Estimates, from a fitted model

For each compound: ML-estimated band gap [eV]; ML-estimated modulus of compression [GPa]
gallium copper sulfide (Ga₂CuS₄) = 1.6, 60
SnCu2GeTe4 = 0.53, 47
MgTa0.2Nb1.8O6 = 4.1, 160
MoS₁.₁₉Se₀.₈₁ = 1.8, 51
praseodymium scandium neodymium oxide (PrSc₃Nd₄O₁₂) (C2/c) = 5.3, 160
Mg₀.₇Ge₀.₃Se = 2.3, 55
In₂C₀.₉Ge₂.₁N₆ = 2.8, 100
silver aluminum gallium telluride (AgAl₀.₉₃Ga₀.₀₇Te₂) = 2.1, 44